Estimated by a model fitted to DFT

B2 TbMg(111) on trigonal SiTe2(0001)
functional: surrogate r2SCAN+rVV10
work per unit area to separate the interface into two free surfaces: 2.81 J/m²

hexagonal PtSb(10-10) on hexagonal AuSn(10-10)
functional: surrogate r2SCAN+rVV10
work per unit area to separate the interface into two free surfaces: 1.73 J/m²